Please note that all values here are machine-learned estimates of the indicated method's results, not actual calculations or measurements. Some random noise has been added.

With ML-estimated HSE06, the total association energy (energy released when the vacancy and all dopants come together, all species neutral) for a vacancy decorated with one Ge and one N on adjacent substitutional sites in silicon is about 2.71 eV.
Within the ML-estimated HSE06 approximation, the defect-pair binding energy (all species neutral, positive for attraction) for a pair of adjacent defects in AlN (P63mc) comprising the P-on-N substitution and a single Na interstitial takes the value about 0.98 eV.
ML-estimated HSE06 | a single Sc interstitial and the Zn interstitial on neighbouring sites in Si (Fd-3m) | association energy (energy released on pairing, with all species neutral) | about 1.1 eV
Property: interfacial segregation energy (energy at the preferred interface site, taking the semiconductor interior as zero); system: substitutional P on the Si site at the Gd3Si5 (AlB2 type with ordered vacancies)/Si(110) interface (remark: an idealized interface); ML-estimated r2SCAN value: -1.37 eV.
ML-estimated HSE06 | the W interstitial added to a complex of one vacancy and two Te on adjoining lattice sites in Si | trap binding energy (last interstitial only, all species neutral, positive if trapped) | 2.4 eV
System: the nearest-neighbour pair of one H atom in place of a host Sb atom and Ge substituting for Ga in zinc-blende GaSb; functional: ML-estimated HSE06; pair binding energy (neutral charge states, negative if unbound): 1.55 eV.
The ML-estimated HSE06 data give the association energy (energy released on pairing, with all species neutral) for Al occupying one In site as a nearest neighbour of Ru on the In sublattice in zinc-blende InP as -0.46 eV.
The short answer is that the ML-estimated r2SCAN relaxed film-substrate work of separation for RhSi(001) (FeSi structure) covered first with a sheet density of 1.3e15 S atoms per cm² and then with Cu(111) (remark: not checked against measurements) is 1.11 J/m².
